1. rhombohedral Al9AgBaO15 in No. 161, for T = 300 K: ML-DFT (r2SCAN) phononic part of the thermal conductivity 5 W/m·K
2. monoclinic PtCuTeO6 in No. 15, for T = 300 K: ML-DFT (r2SCAN) phononic part of the thermal conductivity 11 W/m·K
3. tetragonal ZnRbP in No. 129, for T = 300 K: ML-r2SCAN+rVV10 phononic part of the thermal conductivity 3.2 W/m·K
4. orthorhombic CoHgCrF7 in No. 62, for T = 300 K: ML-r2SCAN+U phononic part of the thermal conductivity 1.5 W/m·K
5. CsSi3As3 in Pbam, at 300 K: ML-DFT (r2SCAN) phononic part of the thermal conductivity 2.4 W/m·K
6. Hf3Sn3Ir2O16 in I-4m2, at 300 K: ML-DFT (r2SCAN) phononic part of the thermal conductivity 8 W/m·K
7. CuGaY4S8 in C2/m, at 300 K: ML-DFT (r2SCAN) phononic part of the thermal conductivity 1.5 W/m·K
8. tetragonal HfSr2Se4 in No. 138, for T = 300 K: ML-DFT (r2SCAN) phononic part of the thermal conductivity 1.0 W/m·K
9. rhombohedral Bi14Te13Se8 in No. 148, for T = 300 K: ML-r2SCAN+rVV10 phononic part of the thermal conductivity 1.1 W/m·K
10. orthorhombic MnGe2Se4 in No. 40, for T = 300 K: ML-DFT (r2SCAN) phononic part of the thermal conductivity 1.3 W/m·K
11. Nd2Se3 in Pnma, at 300 K: ML-DFT (r2SCAN) phononic part of the thermal conductivity 2.3 W/m·K
12. triclinic FeZr4P6O24 in No. 2, for T = 300 K: ML-r2SCAN+U phononic part of the thermal conductivity 1.6 W/m·K
13. orthorhombic lithium iron arsenate in No. 43, for T = 300 K: ML-r2SCAN+U phononic part of the thermal conductivity 2.8 W/m·K
14. BaSrCdSbP in Cmc21, at 300 K: ML-DFT (r2SCAN) phononic part of the thermal conductivity 1.8 W/m·K
15. monoclinic Y3LaS6 in No. 11, for T = 300 K: ML-r2SCAN+rVV10 phononic part of the thermal conductivity 4 W/m·K
16. rhombohedral WNi2CaO6 in No. 146, for T = 300 K: ML-r2SCAN+U phononic part of the thermal conductivity 5 W/m·K
17. orthorhombic Nb8Zr3HfO24 in No. 66, for T = 300 K: ML-r2SCAN+U phononic part of the thermal conductivity 5 W/m·K
18. K2Sr3Te5O14 in P1, at 300 K: ML-DFT (r2SCAN) phononic part of the thermal conductivity 0.7 W/m·K
19. monoclinic Ni2GdO4 in No. 15, for T = 300 K: ML-DFT (r2SCAN) phononic part of the thermal conductivity 11 W/m·K
20. RaBe2H6 in C2/c, at 300 K: ML-DFT (r2SCAN) phononic part of the thermal conductivity 4 W/m·K
21. orthorhombic Mg2GeP4 in No. 62, for T = 300 K: ML-DFT (r2SCAN) phononic part of the thermal conductivity 7 W/m·K
22. tetragonal MgBiS2F in No. 99, for T = 300 K: ML-r2SCAN+rVV10 phononic part of the thermal conductivity 4 W/m·K
23. tetragonal TiMgSm2O6 in No. 82, for T = 300 K: ML-DFT (r2SCAN) phononic part of the thermal conductivity 4 W/m·K
24. monoclinic Mn3Zn2O8 in No. 12, for T = 300 K: ML-r2SCAN+U phononic part of the thermal conductivity 13 W/m·K
25. orthorhombic TaTlCs2O4 in No. 44, for T = 300 K: ML-r2SCAN+rVV10 phononic part of the thermal conductivity 0.7 W/m·K
26. cubic In3Na4Si3O12I in No. 218, for T = 300 K: ML-DFT (r2SCAN) phononic part of the thermal conductivity 1.8 W/m·K
27. Rb2As5O9 in P4/mmm, at 300 K: ML-DFT (r2SCAN) phononic part of the thermal conductivity 0.9 W/m·K
28. cubic silicon nitride in No. 220, for T = 300 K: ML-DFT (r2SCAN) phononic part of the thermal conductivity 170 W/m·K
29. Ti2Be12PtO21 in C2/m, at 300 K: ML-DFT (r2SCAN) phononic part of the thermal conductivity 20 W/m·K
30. tetragonal GaMnSi in No. 107, for T = 300 K: ML-DFT (r2SCAN) phononic part of the thermal conductivity 21 W/m·K
31. Na2V4O11 in C2/m, at 300 K: ML-DFT (r2SCAN) phononic part of the thermal conductivity 2.0 W/m·K
32. orthorhombic strontium orthovanadate in No. 64, for T = 300 K: ML-DFT (r2SCAN) phononic part of the thermal conductivity 1.4 W/m·K